Estimates from a network trained on simulations for known or invented materials.

1. C17H12ClN3O5 (space group P-1), (-111) surface: an ML model of the study of adsorption in HSE06 (starting from r2SCAN's structures) adsorption energy of CO by HSE06 -0.10 eV
2. Ni12HgSb3 (space group P4/mmm), (114) surface: an ML model of the study of adsorption in HSE06 (starting from r2SCAN's structures) adsorption energy of S by HSE06 -2.04 eV